Estimates, from a fitted model

# ML-estimated Debye temperature [K]
Sr3Ge4Rh4, 252
Al0.45Cd0.55Sb0.21Te0.79, 184
CuRh₂Te₃.₉₂S₀.₀₈, 176
Sr₀.₉₄Fe₄S₀.₆₀₄Sb₁₁.₄₇₆, 290
Mg₃Ga₃P₅, 398
Na₃TlF₄, 297
Y₂STe₂, 232
Y₂ZrGe₃O₁₁, 488
Sc0.8CoAs0.5Sb0.5, 356
ordered KP₀.₅Sb₀.₅, 188
La₂GaCu₉, 284
Co₇Dy₂In₁₆, 271
Fe3Si2, 493
Ir₀.₁₈₂Mn₀.₇₂₈S₂, 337
Li2AuCe0.94Tb0.06, 172
La₀.₉₅Pr₀.₀₅CoPO, 372
Sr2N6 (P21/c), 313
Zr0.84Ta0.16, 229
SrSn₂P₂, 279
SmFe₄Ge₈, 384
TiAuSi, 348
Cr₂PtMo, 370
Re7La3, 174
Zr₂Ni₀.₁₃Fe₀.₈₇, 254